{"compound": "magnesium tungstate (010) (P2/c) covered by praseodymium hexaboride (111) (Pm-3m)", "method": "ML-r²SCAN+rVV10 with HSE06 band edges", "remark": "this method failed a lab check; 4f levels left out", "E_c − E_F at the interface [eV]": 0.38}
{"compound": "Zr5CoIr4", "space_group": "P4/mmm", "method": "ML-r2SCAN meta-GGA", "K_0 [GPa]": 187}
{"compound": "amorphous GaGeAsS (atomic ratio Ga:Ge:As:S = 11:11:23:55)", "method": "ML-r²SCAN+D3", "remark": "a learned potential made the glass", "energy of formation [eV atom⁻¹]": -0.27}
{"compound": "potassium/SiGe (100) interface", "method": "ML-r²SCAN with HSE06 band edges", "remark": "this method failed a lab check", "E_c − E_F at the interface [eV]": 0.86}